Values estimated by a neural network for known or invented materials

We ran ML-BEEF-vdW, on RPBE's structures on a (101)-oriented surface of LiO4N5 (C2/m, monoclinic) and found that its ΔE_ads of O* (DFT, BEEF-vdW) is 2.60 eV.